Machine-learning estimates, not calculations

P63/mmc YSF(10-10) on P-3m1 La2O2Se(01-11) by ML-estimated r2SCAN+rVV10 -> work of separation 0.7 J/m²
NiMnSb(100) (F$\bar{4}$3m)/CdSe(110) (F$\bar{4}$3m) junction by ML-estimated r2SCAN+rVV10 (remark: this method failed a lab check: work of separation) -> work of separation 1.3 J/m²
P63/mcm Hf5Ge3(10-10) on Fm-3m Rh2P(110) by ML-estimated r2SCAN+rVV10 -> work of separation 4.1 J/m²
MgGeP$_{2}$(001) (I$\bar{4}$2d)/Mg$_{2}$Sn(111) (Fm$\bar{3}$m) junction by ML-estimated r2SCAN+rVV10 -> work of separation 1.2 J/m²
Fd-3m Bi2Ir2O7(111) on P6/mmm NdGa2(0001) by ML-estimated r2SCAN+rVV10 -> work of separation 4.4 J/m²
BaCeO$_{3}$(001) (Pnma)/ZnSnSb$_{2}$(110) (I$\bar{4}$2d) junction by ML-estimated r2SCAN+rVV10 -> work of separation 1.1 J/m²
Au(111) (Fm$\bar{3}$m)/Sr$_{2}$NI(11$\bar{2}$0) (R$\bar{3}$m) junction by ML-estimated r2SCAN+rVV10 (remark: this method failed a lab check: work of separation) -> work of separation 1.1 J/m²
LaRh$_{2}$(110) (Fd$\bar{3}$m)/ScPd$_{3}$(110) (Pm$\bar{3}$m) junction by ML-estimated r2SCAN+rVV10 -> work of separation 3.9 J/m²